ML-r2SCAN meta-GGA gives Zr3TiSi4 in Pm a ħω_p of 2.45 eV.
ML-r2SCAN meta-GGA predicts that VSi3 in Pm-3m, no. 221 has a ħω_p of 5.51 eV.
ML-r2SCAN meta-GGA predicts that CoMn3N in Cmmm, no. 65 has a ħω_p of 2.22 eV.
ML-r2SCAN meta-GGA gives CrZrSi in I4/mmm, no. 139 a ħω_p of 3.01 eV.
ML-r2SCAN meta-GGA predicts that Zr16Au17In15 in I-43m has a ħω_p of 1.58 eV.
ML-r2SCAN+rVV10 predicts that GeIrS4 in C2/m, no. 12 has a ħω_p of 2.41 eV.
ML-r2SCAN meta-GGA gives Ga2Ag3 in C2/m, no. 12 a ħω_p of 7.05 eV.
ML-r2SCAN meta-GGA gives Nb3V in P6/mmm a ħω_p of 4.01 eV.
ML-r2SCAN meta-GGA predicts that ZnFe6Y12 in Im-3, no. 204 has a ħω_p of 1.60 eV.
ML-r2SCAN meta-GGA gives Pd7CaS2 in I4/mmm, no. 139 a ħω_p of 3.37 eV.
ML-r2SCAN meta-GGA predicts that Al3CuY3 in Fdd2, no. 43 has a ħω_p of 2.55 eV.
ML-r2SCAN meta-GGA predicts that HfZr4TiP3C3 in C2/c has a ħω_p of 3.57 eV.